Surrogate-model predictions

* tetragonal Hf2Si (101)/orthorhombic LaRh (010) junction: estimated r2SCAN+rVV10 work of separation (WoS) 2.35 J/m^2
* NbC (001) with a Pd (111) overlayer: estimated r2SCAN+rVV10 (remark: this method has passed no lab check, and failed one on pairs that react) interfacial cleavage energy 3.18 J/m^2
* cubic TaIr3 (100)/orthorhombic SrRuO3 (010) junction: estimated r2SCAN+rVV10 work of separation (WoS) 5.06 J/m^2
* orthorhombic HfGeTe4 (010)/rhombohedral RbHoO2 (10-11) junction: estimated r2SCAN+rVV10 work of separation (WoS) 0.42 J/m^2
* monoclinic La2Si2O7 (001)/hexagonal BeO (10-10) junction: estimated r2SCAN+rVV10 work of separation (WoS) 1.4 J/m^2
* monoclinic Nb2Se (001)/rhombohedral NiS (02-21) junction: estimated r2SCAN+rVV10 work of separation (WoS) 1.25 J/m^2
* β-NaN3 (01-12)/tetragonal BaWO4 (101) junction: estimated r2SCAN+rVV10 work of separation (WoS) 0.34 J/m^2
* cubic Ti2C (100)/antiperovskite Ti3AlN (110) junction: estimated r2SCAN+rVV10 work of separation (WoS) 3.88 J/m^2
* Fm-3m Li2Se(111) on Fm-3m Cs2ZrCl6(110): estimated r2SCAN+rVV10 work of separation (WoS) 0.18 J/m^2
* Pm-3m YPt3(110) on I4/mmm ZrAl3(001): estimated r2SCAN+rVV10 work of separation (WoS) 4.85 J/m^2
* trigonal Te (10-10)/pyrochlore Gd2Sn2O7 (110) junction: estimated r2SCAN+rVV10 work of separation (WoS) 0.31 J/m^2
* cubic Li2Se (111)/cubic Na2Se (111) junction: estimated r2SCAN+rVV10 work of separation (WoS) 0.35 J/m^2